- LaIn₇Al₂₄P₃₂ (P4̄3m): ML-r2SCANh predicted band gap 2.47 eV
- NaV₃Cu₃Sb₉ (Pbcn): ML-r2SCAN predicted band gap 0.00 eV
- LiErS₂ (R3̄m): ML-r2SCAN (remark: 4f levels left out) predicted band gap 2.41 eV
- Mo₃AlGe₃Ga₂ (P1): ML-r2SCAN predicted band gap 0.00 eV